# Neural-network predictions for materials that may not exist

Calculations on PdSb2 on a Ge (111) substrate with ML-r²SCAN yield an interfacial energy per unit area (γ_int) of 0.7 J m⁻². With ML-r2SCAN+rVV10, we obtain for triclinic Sn3(As2O7)2 (space group #2) a shear modulus of 28 GPa. Calculations on orthorhombic Zn2NiRh (space group #65) with ML-r²SCAN yield a plasma frequency of 5.6 eV. Calculations on 1L HfSe2 on a ZrC (100) electrode with ML-r2SCAN+rVV10 with HSE06 band edges (remark: this method failed a lab check) yield an n-type Schottky barrier of 0.2 eV. With ML-RPBE, we obtain for the (001) surface of Fe8Co3Au (space group P4/nmm) an OH adsorption energy (RPBE) of 0.6 eV. With ML-r2SCAN with HSE06 band edges, we obtain for europium substituting for strontium (Eu_{Sr}) in tetragonal SrTiN2 (space group #129) (remark: further charges may be stable) a charge-state transition level (+1/0) referenced to the VBM of 1.2 eV. Calculations on monoclinic InAlTe3 (space group #11) with ML-r2SCAN+rVV10 (remark: without LO-TO splitting) yield a top zone-centre optical mode of 359 1/cm. With ML-r2SCAN+rVV10 with HSE06 band edges, we obtain for KPrS2 (10-11) [R-3m]/SnO2 (100) [P4_2/mnm], fit 2 (remark: 4f levels left out) a valence band offset ΔEv (positive if lower in the substrate) of 2.2 eV. Calculations on glassy Ga-B-Ta (18 at.% B and 13 at.% Ta, balance Ga) with ML-r²SCAN (remark: a learned potential made the glass) yield a density ρ of 7.7 g/cm^3. Calculations on a dilute La dopant in hexagonal Sc (space group #194) with ML-r²SCAN yield a solution energy relative to the elemental solute of 0.7 eV. With ML-HSE06 + spin-orbit coupling, we obtain for Si0.0625Ge0.9375/Ge on GaP(001) (remark: this method failed a lab check) a conduction band offset ΔEc (positive if lower in the first layer) of 0.0 eV. Calculations on Se-S-Si-Te glass (27 at.% S, 19 at.% Si and 12 at.% Te, balance Se) with ML-r2SCAN+rVV10 (remark: a learned potential made the glass) yield a formation energy E_f of -0.3 eV per atom.